Approximate values from a learned model

[ML-r2SCAN+rVV10 with HSE06 band edges] Sr₂TiO₄(110) [I4/mmm] deposited on BaTiO₃(100) [P4mm], lattice match 3: valence band offset (Sr₂TiO₄ relative to BaTiO₃) = 0.06 eV
[ML-r2SCAN+rVV10 with HSE06 band edges] GeTe(110) [Fm3̄m] deposited on BaPdS₂(110) [Cmcm]: valence band offset (GeTe relative to BaPdS₂) = 0.90 eV
[ML-r2SCAN+rVV10 with HSE06 band edges] P21/c La2SiO5(100) on Pnma Sn2S3(001): valence band offset (La₂SiO₅ relative to Sn₂S₃) = -1.84 eV
[ML-r2SCAN+rVV10 with HSE06 band edges] AgLaOS(001) [P4/nmm] deposited on CdS(100) [F4̄3m]: valence band offset (AgLaOS relative to CdS) = 0.72 eV
[ML-r2SCAN+rVV10 with HSE06 band edges] MgGeAs₂(001) [I4̄2d] deposited on CdGeAs₂(101) [I4̄2d]: valence band offset (MgGeAs₂ relative to CdGeAs₂) = -0.26 eV
[ML-r2SCAN+rVV10 with HSE06 band edges] Rb₂O(111) [Fm3̄m] deposited on TiO₂(101) [P4₂/mnm]: valence band offset (Rb₂O relative to TiO₂) = 2.30 eV
[ML-r2SCAN+rVV10 with HSE06 band edges] P63/mmc InSe(0001) on Pm-3m SrTiO3(100), fit 4: valence band offset (InSe relative to SrTiO₃) = 1.21 eV
[ML-r2SCAN+rVV10 with HSE06 band edges] CrI₃(0001) [R3̄] deposited on WSe₂(0001) [P6₃/mmc]: valence band offset (CrI₃ relative to WSe₂) = -0.88 eV
[ML-r2SCAN+rVV10 with HSE06 band edges] PbClF(001) [P4/nmm] deposited on SnO₂(100) [P4₂/mnm], lattice match 2: valence band offset (PbClF relative to SnO₂) = 0.87 eV
[ML-r2SCAN+rVV10 with HSE06 band edges] SiC(110) [F4̄3m] deposited on SnF₃(100) [Fm3̄m]: valence band offset (SiC relative to SnF₃) = 1.37 eV
[ML-r2SCAN+rVV10 with HSE06 band edges] P63mc ZnO(11-20) on Fm-3m MgSe(100): valence band offset (ZnO relative to MgSe) = -1.60 eV
[ML-r2SCAN+rVV10 with HSE06 band edges] MgGeN₂(010) [Pna2₁] deposited on BaWO₄(001) [I4₁/a]: valence band offset (MgGeN₂ relative to BaWO₄) = 1.93 eV